Machine-learning estimates, not calculations

{"compound": "monoclinic HfO2", "system": "one Nb atom in place of a host Hf atom in the first coordination shell of one Cu atom in an interstitial position", "method": "ML-estimated HSE06", "remark": "shallow levels aren't counted", "location of ε(+3/+2) above the valence band edge [eV]": 2.08}
{"compound": "bulk 2H-MoS2", "system": "Re-on-Mo substitution adjacent to the W_Mo substitutional defect", "method": "surrogate HSE06", "binding energy of the 0 complex [eV]": -0.17}
{"compound": "low quartz (SiO2)", "system": "iodine in place of one oxygen atom paired with a missing silicon atom", "method": "ML-predicted HSE06", "complex binding energy for total charge 0 [eV]": 7.68}
{"compound": "m-ZrO2", "system": "single Sr atom replacing Zr next to W substituting for Zr", "method": "surrogate HSE06", "binding energy with pair and constituents neutral [eV]": 4.99}
{"compound": "rhombohedral LaAlO3", "system": "Se-on-O substitution immediately neighbouring a single Re atom replacing Al", "method": "ML-estimated HSE06", "complex binding energy for total charge -2 [eV]": 0.56}
{"compound": "sinoite (Si2N2O)", "system": "substitutional O on the Si site and Ti substituting for Si on neighbouring sites", "method": "ML-estimated HSE06", "binding energy (positive if they attract) (Fermi level at the valence band's top) [eV]": 0.63}
{"compound": "3C-SiC", "system": "complex of one S atom in place of a host C atom and an extra Fe atom between lattice sites at nearest-neighbour separation", "method": "ML-HSE06", "remark": "shallow levels aren't counted", "transition level above valence band (+3/+2) [eV]": 0.7}
{"compound": "theta-Al2O3", "system": "O vacancy beside S at an O site", "method": "surrogate HSE06", "Fermi-level-dependent binding energy at the conduction band's bottom [eV]": 0.34}
{"compound": "HfZrO4", "space_group": "Pc", "system": "nearest-neighbour pair of Fe at a site normally held by Hf and interstitial Mn, an ordered alloy", "method": "ML-estimated HSE06", "defect-pair binding energy for Fe_Hf(-2) + Mn_i(0) → Fe_Hf–Mn_i(-2) [eV]": 0.79}
{"compound": "zinc-blende SiGe", "system": "complex formed by Mg replacing Ge and a vanadium interstitial defect, ordered alloy", "method": "ML-estimated HSE06", "E_bind (positive if bound) for Fermi energy at the valence band edge [eV]": 1.43}
{"compound": "diamond", "system": "Ti_C + V_C complex carrying total charge -1", "method": "estimated HSE06", "diffusion barrier [eV]": 8.44}
{"compound": "wurtzite AlN", "system": "one Al atom in an interstitial position paired with Be at a site normally held by Al at nearest-neighbour distance", "method": "estimated HSE06", "binding energy, neutral complex from neutral partners [eV]": 6.06}
{"compound": "rutile SnO2", "system": "complex of one Cu atom in an interstitial position and Ca occupying one Sn site at nearest-neighbour separation", "method": "ML-predicted HSE06", "remark": "shallow levels aren't counted", "thermodynamic charge transition level (0/-1) from the valence band [eV]": 2.52}
{"compound": "zinc-blende GaP", "space_group": "F-43m", "system": "single Na interstitial with N at a site normally held by P as its nearest neighbour", "method": "ML-predicted HSE06", "neutral binding energy [eV]": -0.01}
{"compound": "β-Ga2O3", "space_group": "C2/m", "system": "nearest-neighbour pair of Ta substituting for Ga and an interstitial H atom", "method": "surrogate HSE06", "binding energy at E_F = the host's own trapped hole's level [eV]": -0.69}
{"compound": "zinc-blende GaAs", "space_group": "F-43m", "system": "F_As substitutional defect adjacent to a single Y atom replacing Ga", "method": "estimated HSE06", "neutral complex dissociation energy [eV]": 1.17}
{"compound": "beta-Si3N4", "space_group": "P63/m", "system": "P_Si-Na_i complex", "method": "ML-HSE06", "binding energy, neutral complex from neutral partners [eV]": 3.48}
{"compound": "silicon", "system": "Au_Si-N_i complex", "method": "ML-predicted HSE06", "binding energy with the Fermi level at mid-gap [eV]": 1.46}
{"compound": "diamond-cubic Ge", "space_group": "Fd-3m", "system": "Re substituting for Ge paired with the Mg_Ge substitutional defect at nearest-neighbour distance", "method": "ML-HSE06", "binding energy for Mg_Ge(-2) + Re_Ge(+1) → Mg_Ge–Re_Ge(-1) [eV]": 1.08}
{"compound": "cubic BN", "system": "interstitial Pd in charge state 0", "method": "ML-predicted HSE06", "migration barrier [eV]": 1.29}